Rough figures, taken from calculations and perturbed at random

[approximate HSE06] α-quartz SiO2, Hf_Si substitutional defect and a single C atom replacing Si side by side (remark: C_Si–Hf_Si can rearrange into a lower defect): ε(+1/0) referenced to the valence band edge = 1.44 eV
[approximate HSE06] θ-Al2O3, Si_Al-V_Al complex (remark: the host may rearrange around Si_Al–v_Al(0)): binding energy (attraction positive) for Si_Al(+1) + v_Al(-1) → Si_Al–v_Al(0) = 0.41 eV
[approximate HSE06] zinc-blende GaAs, complex of As in place of one Ga atom and C replacing an As atom: binding energy in the neutral charge state = 0.62 eV
[approximate HSE06] fluorite CaF2, Pd on interstitial sites, q = +2, unpaired electrons: 2 (remark: r2SCAN's barrier changed by -0.37 eV from the smaller supercell to the larger, so it may not be converged in the cell's size): energy barrier for diffusion (excluding formation) (in all three dimensions) = 1.92 eV
[approximate HSE06] monoclinic ZrO2 (space group P21/c), complex of Ge on the Zr sublattice and Sc occupying one Zr site at nearest-neighbour separation: neutral binding energy = -0.07 eV
[approximate HSE06] diamond cubic Si (space group Fd-3m), Au-on-Si substitution paired with substitutional Sb on the Si site at nearest-neighbour distance: binding energy of the neutral pair = 1.37 eV
[approximate HSE06] bixbyite Y2O3, single O vacancy paired with a single Zr atom replacing Y at nearest-neighbour distance (remark: at or just beyond a band edge in HSE06): transition level above valence band (-2/-3) = 6.34 eV
[approximate HSE06] β-Ga2O3, Ti-on-Ga substitution directly beside Li occupying one Ga site: transition level above valence band (+2/+1) = 0.63 eV
[approximate HSE06] 3C-SiC, Al_Si substitutional defect and N at a site normally held by C side by side (remark: Al_Si(0) may not be converged): binding energy (positive if they attract) (Fermi level at the valence band's top) = 0.54 eV
[approximate HSE06] HfO2 (space group Pca21), N on O's site next to interstitial H: binding energy (positive if they attract) (between neutral defects) = 4.83 eV
[approximate HSE06] HfZrO4 (space group Pc), Al substituting for Zr in the first coordination shell of the Y-on-Hf substitution, an ordered alloy: 0/-2 level relative to the VBM = 1.36 eV
[approximate r2SCAN] Ti, Ti-site Si with an adjacent Ti vacancy, hcp: activation energy for migration (within the (0 0 1) plane) = 0.83 eV
[approximate HSE06] cubic Sc2O3 (space group Ia-3), N on O's site next to Si on Sc's site: binding energy (positive if they attract) (N_O(+1) + Si_Sc(+1) → N_O–Si_Sc(+2)) = 0.57 eV
[approximate HSE06] MgO (space group Fm-3m), substitutional boron on the magnesium sublattice next to a hydrogen atom at an interstitial site (remark: at or just beyond a band edge in HSE06): 0/-2 ionization level above the VBM = 7.03 eV
[approximate HSE06] wurtzite AlN, zinc on the aluminum site beside a magnesium atom occupying an aluminum site: binding energy (positive if they attract) (Mg_Al(-1) + Zn_Al(0) → Mg_Al–Zn_Al(-1)) = 0.38 eV
[approximate HSE06] c-BN, nearest-neighbour pair of C substituting for N and S occupying one N site: binding energy in the neutral charge state = 5.48 eV
[approximate HSE06] GaN (space group P63mc), Sn interstitial with charge +4, wurtzite (remark: In r2SCAN a form with the displaced host atom further from the guest, or the host further rearranged, lies up to 0.5 eV below the lowest compact form): migration barrier (within the (0 0 1) plane) = 2.94 eV
[approximate r2SCAN] ZrN (space group Fm-3m), S on the N site paired with a N vacancy, rock-salt: migration barrier (in all three dimensions) = 4.07 eV
[approximate HSE06] wurtzite ZnO, Mg_Zn substitution next to a Na_Zn substitution (remark: a level of Mg_Zn–Na_Zn(0) may be missing): 0/-1 transition level relative to the CBM (downward) = 2.93 eV
[approximate HSE06] β-Si3N4, Ti substituting for Si immediately neighbouring a vacancy on the N sublattice: transition level for +3/+1 relative to the VBM = 0.43 eV
[approximate HSE06] α-quartz GeO2 (space group P3121), complex of nitrogen on the oxygen site and yttrium on the germanium site (remark: N_O–Y_Ge can rearrange into a lower defect; Y_Ge can rearrange into a lower defect): association energy for N_O(-1) + Y_Ge(-1) → N_O–Y_Ge(-2) = -0.19 eV
[approximate HSE06] InGaZnO4 (space group P2/m), one Si atom in place of a host Ga atom as a nearest neighbour of the Ga vacancy, an ordered alloy (remark: Si_Ga–v_Ga can rearrange into a lower defect; the host may rearrange around v_Ga(0); v_Ga can rearrange into a lower defect): E_B (neutral) = 1.86 eV
[approximate HSE06] zinc-blende CdTe (space group F-43m), vacancy left by a missing Te atom as a nearest neighbour of a vacancy on the Te sublattice: ε(+2/0) above the valence band maximum = 0.85 eV
[approximate HSE06] bixbyite In2O3, nearest-neighbor pair of interstitial fluorine and tin substituting for indium (remark: F_i can rearrange into a lower defect): binding energy at E_F = the conduction band's bottom = 0.46 eV
[approximate HSE06] zircon-type HfSiO4, N on O's site next to Si on Hf's site (remark: N_O–Si_Hf(+5) may not be converged; N_O–Si_Hf(+4) may not be converged): +5/+4 level relative to the VBM = 0.82 eV
[approximate HSE06] BAs (space group F-43m), Ca migration by the vacancy mechanism, zinc-blende, on B's site, paired with a vacancy of B, charge -4 (remark: The guest and the vacancy have formal charges of one sign, so they may repel, and be kept together only by the definition; The r2SCAN search in 216 sites also met a path whose top is at only about 3.2 eV): kinetic barrier to long-range diffusion (in all three dimensions) = 3.62 eV
[approximate HSE06] anatase TiO2, H interstitial directly beside the V_O defect (remark: the atom fills the vacancy): binding energy (positive if they attract) (v_O(+2) + H_i(+1) + 2 e⁻ → v_O–H_i(+1)) = 0.98 eV
[approximate r2SCAN] TiC (space group Fm-3m), Zn_Ti bound to a nearest-neighbour Ti vacancy, rock-salt (remark: The search reached its limit of time before it had tried every likely hop, so a lower path is likelier than usual; The C atoms round a vacancy of Ti can bond to each other in many ways, of which a search meets only some): migration barrier (in all three dimensions) = 5.83 eV
[approximate HSE06] diamond, As in place of one C atom paired with an extra, interstitial C atom: transition level above valence band (+1/0) = 1.47 eV
[approximate r2SCAN] GaP, H_int(+1), zinc-blende: migration enthalpy (in all three dimensions) = 1.06 eV
[approximate HSE06] In0.5Ga0.5As, with In and Ga in alternate (001) planes (the real alloy is mostly random), Te at a site normally held by As as a nearest neighbour of one Te atom in place of a host As atom: binding energy for all-neutral constituents = -0.21 eV